According to ML-r2SCAN+rVV10, Rb2BaO2 in R-3m, no. 166 has a bulk elastic modulus of 29.0 GPa.
According to ML-r²SCAN, Ti4SnSi7 in P-1, no. 2 (remark: without LO-TO splitting) has a top zone-centre optical mode of 435 cm⁻¹.
At the ML-r²SCAN level, the (0001) surface of Sc2SnO in P63/mmc shows a surface energy γ of 1.25 J/m2.
At the ML-HSE level, BaMg2OsH8 in P42/mmc, no. 131 shows an estimated band-gap energy of 3.35 eV.
According to ML-r²SCAN, NaTaAlN3 in Fd-3m, no. 227 has a bulk elastic modulus of 191 GPa.
According to ML-r²SCAN, FePd15Ge8 in Cm has an estimated band-gap energy of 0.00 eV.
According to ML-r2SCAN+rVV10, the MgAl2Se4 homobilayer (remark: this method failed a lab check) has a reversible work of separation per unit interface area of 0.234 J/m2.
At the ML-r²SCAN level, CdGe2O5 in Pbam, no. 55 shows a r2SCAN electronic dielectric constant of 4.03.
At the ML-r2SCAN+rVV10 level, a (114)-oriented AgIn3P2Te2 surface in P-4m2, no. 115 (from the bulk band edges) shows an ionization energy of 4.97 eV.
According to ML-HSE06 + SOC, the Zn0.25Cd0.75Te/Cd0.5Mg0.5Te interface on CdTe(110) (remark: this method failed a lab check) has a VBM of Zn0.25Cd0.75Te relative to Cd0.5Mg0.5Te of 0.36 eV.
According to ML-r2SCAN on a learned potential's paths, O diffusion via vacancies in BiTmO3 in C2/c, no. 15 (ion charge: -2, path: the easiest) has a migration energy ΔE_m of 0.56 eV.
At the ML-r²SCAN level, a (001)-oriented Mo3Si4 surface in I4/mmm, no. 139 shows a surface energy γ of 2.37 J/m2.